Estimates for ideal, clean interfaces

| Formula | Functional | Remark | Work of separation [J/m²] |
|---|---|---|---|
| TaMoN(001) [P4/nmm] on top of MoSi2(001) [I4/mmm] | ML-r2SCAN+rVV10 | - | 3.3 |
| Al(111) on CoSi2(110) (fluorite structure) | ML-r2SCAN+rVV10 | this method has passed no lab check, and failed one on pairs that react | 2.6 |
| SrNbO3(010) [Pnma] on top of CsBr(100) [Pm-3m] | ML-r2SCAN+rVV10 | this method failed a lab check: work of separation | 0.5 |
| I41/amd Sn(110) on P4/nmm LaOBr(001) | ML-r2SCAN+rVV10 | this method failed a lab check: work of separation | 0.3 |
| Pbcn Mo2C(111) on Fm-3m Pb(100) | ML-r2SCAN+rVV10 | - | 2.2 |
| HoTe(100) [Fm-3m] on top of K(100) [Im-3m] | ML-r2SCAN+rVV10 | - | 0.4 |
| Cd(0001) [P63/mmc] on top of BaMoO4(112) [I41/a] | ML-r2SCAN+rVV10 | this method failed a lab check: work of separation | 0.4 |
| MoO2(101) [P42/mnm] on top of Pd7Se2(100) [P21/c] | ML-r2SCAN+rVV10 | - | 1.7 |
| Pb(001) bonded to VSi2(0001) | ML-r2SCAN+rVV10 | this method has passed no lab check, and failed one on pairs that react | 1.4 |
| Ba2CaWO6(110) [I4/m] on top of BaSnO3(100) [Pm-3m] | ML-r2SCAN+rVV10 | - | 3 |
| Mo2C(010) [Pbcn] on top of Hf2S(0001) [P63/mmc] | ML-r2SCAN+rVV10 | - | 5 |
| Pd(100) [Fm-3m] on top of SrSb2O6(10-12) [P-31m] | ML-r2SCAN+rVV10 | this method failed a lab check: work of separation | 1.4 |
| ThO2(111) [Fm-3m] on top of ScAlN2(010) [Pmc21] [wurtzite (10-10)] | ML-r2SCAN+rVV10 | - | 1.2 |
| YNiSb(110) [F-43m] on top of AgGaTe2(101) [I-42d] | ML-r2SCAN+rVV10 | - | 1.3 |
| CoPt(100) [P4/mmm] on top of LaTaO4(100) [P21/c] | ML-r2SCAN+rVV10 | this method failed a lab check: work of separation | 1 |
| Fm-3m PaAs(100) on Fm-3m Mg2Sn(110) | ML-r2SCAN+rVV10 | this method failed a lab check: work of separation | 1 |